Estimates, from a fitted model

For each compound: ML-estimated a-axis lattice constant [nm]; ML-estimated Debye temperature [K]; ML-estimated shear modulus [gigapascals]; ML-estimated thermal conductivity [W/(m K)]
cubic Cu0.1Ag0.9 [Fm-3m, #225], 0.639 234 33.4 336
tetragonal PbMo0.78W0.22O4 [I41/a, #88], 0.5526 237 23.9 1.46
hexagonal Ni0.9Nb0.1Ru2 [P63/mmc, #194], 0.3437 465 127 36.2
trigonal VCs3O3 [P-3c1, #165], 0.958 180 12.3 0.75
cubic BaZr0.67Ti0.33O3 [Pm-3m, #221], 0.4532 516 102 4.54
hexagonal ZnHoN3 [P63cm, #185], 0.657 417 67 6.0
hexagonal ZnNb4S8 [P63/mmc, #194], 0.837 330 44.9 2.17
Ca3Bi0.2Sn0.8N [Pm-3m], 0.5010 351 40.2 3.10
cubic Ni3SmC [Pm-3m, #221], 0.4118 303 57 12.0
cubic Al0.75Ga0.25 [Fm-3m, #225], 0.5383 353 27.4 144
cubic IrCd [Pm-3m, #221], 0.3040 249 61 59
cubic Zr0.94Ta0.06Fe2 [Fd-3m, #227], 0.733 426 74 15.3
Ti0.24V0.17Zr0.068Nb0.102Mn0.17Co0.17Fe0.08 [P63/mmc], 0.5602 404 74 9.0
cubic Ni3Al4PrO12 [Im-3, #204], 0.731 708 123 5.2
tetragonal Te2CoAg [P-42c, #112], 0.4413 192 21.6 10.1
rhombohedral TlLiSe2 [R-3m, #166], 0.5914 169 12.8 1.11
ErCu2Ge2 [I4/mmm], 0.4013 330 51 34.1
NdNi5P [P63/mmc], 0.4395 373 62 21.6
Pr3GaBr0.0924N0.8316O0.14 [Pm-3m], 0.4993 260 41.8 12.2
cubic Ir23Sn6 [Fm-3m, #225], 0.5234 277 120 16.6
hexagonal FeSiO3F [P-62c, #190], 0.883 539 52 5.2
cubic Pd0.7V0.3 [Fm-3m, #225], 0.3943 347 78 25.2
tetragonal Li0.51Ag0.49InSe2 [I-42d, #122], 0.6052 195 14.8 1.32
rhombohedral Sc2Si3N6 [R-3c, #167], 0.804 824 122 13.2
tetragonal Mg4Lu2Ge2Rh [I4/mmm, #139], 0.784 310 47.2 17.7
hexagonal Zr2Y0.74Sn0.26N [P63/mmc, #194], 0.4316 362 71 12.2
rhombohedral Ag3B0.12Ga0.88S3 [R3c, #161], 1.123 157 10.4 0.307
tetragonal BeMgO2 [I-42d, #122], 0.4567 958 114 35.5
tetragonal MnNaCs2F6 [I4/mmm, #139], 0.651 269 20.3 1.35
tetragonal S4Te3I4 [I4/mmm, #139], 0.804 131 8.2 1.03
cubic Al0.9In0.1As [F-43m, #216], 0.6163 366 40.3 18.4
tetragonal NaCsO [P4/nmm, #129], 0.4192 200 12.4 1.23